Neither calculated nor measured, every value below is a machine-learned model's estimate of what the named method would find. Some random noise has been added.

Using ML-estimated HSE06, we find that the pair binding energy for an extra W atom on the monolayer and the Ge_W substitutional defect in adjacent positions in the monolayer WS2 lattice (remark: all defects neutral) is 2.68 eV.
Going by ML-estimated HSE06, the association energy (energy released on pairing, with all species neutral) for the Ag_i defect adjacent to H on the As sublattice in BAs should be 4.76 eV.
We consider Sn at a site normally held by Ca directly beside vanadium on the Ca sublattice in CaF2 (Fm-3m), for which the ML-estimated HSE06 binding energy (cost of moving the two defects far apart, all species neutral) is 1.3 eV.
ML-estimated HSE06 binding energy (cost of moving the two defects far apart, all species neutral) for substitutional Ca on the W site directly beside a single O interstitial in bulk 2H-WS2: about 0.8 eV.
Based on ML-estimated HSE06, the pair binding energy for the Re-on-Si substitution in the first coordination shell of one Fe atom in an interstitial position in α-quartz SiO2 (remark: all defects neutral) is estimated at 5.1 eV.
As for substitutional Pd on the B site with an empty B lattice site as its nearest neighbour in cubic BN, the binding energy (separated minus paired, all defects neutral) with ML-estimated HSE06 comes out at 3.7 eV.
Evaluating the pairing energy (isolated neutral defects minus neutral pair, positive if bound) for one Ag atom in place of a host B atom immediately neighbouring the N vacancy in BN (P63/mmc) with ML-estimated HSE06 gives 7.3 eV.
Our ML-estimated HSE06 estimate of the pair dissociation energy (energy needed to split the neutral pair into isolated neutral defects) for a defect pair in orthorhombic Si2N2O with Li occupying one N site next to the V_Si defect is about 6.13 eV.
The value we adopt for the ML-estimated HSE06 pairing energy (isolated neutral defects minus neutral pair, positive if bound) of monolayer MoSe2 containing W on the Mo sublattice and Te on the Se sublattice as nearest neighbours is 0.3 eV.
If you need the pair dissociation energy (energy needed to split the neutral pair into isolated neutral defects) for WS2 (P63/mmc) in which a vacant W site has captured an interstitial Ru atom, ML-estimated HSE06 gives 4.2 eV.
Question: For an extra Al atom between lattice sites as a nearest neighbour of the Cl interstitial in Sc2O3, what is the neutral binding energy (referenced to the two isolated neutral defects, positive if pairing is favoured) in ML-estimated HSE06? Answer: 5.7 eV.
For the first-neighbour pair formed by Si substituting for Te and a single La atom replacing Cd in CdTe, the pair dissociation energy (energy needed to split the neutral pair into isolated neutral defects) expected from ML-estimated HSE06 is 0.83 eV.
Question: For substitutional Pt on the Te site adjacent to Cr occupying one Te site in monolayer MoTe2, what is the pair stabilization energy (energy saved by combining two neutral defects into a neutral complex) in ML-estimated HSE06? Answer: 1.21 eV.
